According to ML-r2SCAN+rVV10 with HSE06 band edges, orthorhombic CsPbBr$_{3}$(010) with a hexagonal MoTe$_{2}$(0001) overlayer has a valence-band edge of the film above that of the substrate of 0.4 eV.
At the ML-r2SCAN+rVV10 with HSE06 band edges level, tetragonal LaSF(001) with an orthorhombic Al$_{2}$TiO$_{5}$(010) overlayer, coincidence cell 2 shows a valence-band edge of the film above that of the substrate of -1.7 eV.
According to ML-r2SCAN+rVV10 with HSE06 band edges, cubic KF(100) with a trigonal ZrS$_{2}$(0001) overlayer has a valence-band edge of the film above that of the substrate of 1.1 eV.
According to ML-r2SCAN+rVV10 with HSE06 band edges, SnSe(100) [Pnma] with a cubic Mg$_{2}$GeO$_{4}$(110) overlayer has a valence-band edge of the film above that of the substrate of -3.3 eV.
According to ML-r2SCAN+rVV10 with HSE06 band edges, F-43m AlAs(110) on P63mc GaN(10-10) has a valence-band edge of the film above that of the substrate of 1.2 eV.
At the ML-r2SCAN+rVV10 with HSE06 band edges level, hexagonal MoTe$_{2}$(0001) with a cubic InP(110) overlayer shows a valence-band edge of the film above that of the substrate of -0.3 eV.
At the ML-r2SCAN+rVV10 with HSE06 band edges level, cubic GaAs(110) with a monoclinic SrBi$_{2}$O$_{4}$(100) overlayer shows a valence-band edge of the film above that of the substrate of -1.9 eV.
According to ML-r2SCAN+rVV10 with HSE06 band edges, orthorhombic ZrO$_{2}$(100) with a trigonal ZrS$_{2}$(0001) overlayer has a valence-band edge of the film above that of the substrate of 1.3 eV.